Estimates, from a fitted model

# ML-estimated enthalpy of formation [eV/at.]; ML-estimated incompressibility [GPa]; ML-estimated shear modulus [GPa]; ML-estimated thermal conductivity k [W/m·K]; ML-estimated volume per atom [Å³ per atom]
ZrLi2Si: -0.49 64 46.5 16.3 16.42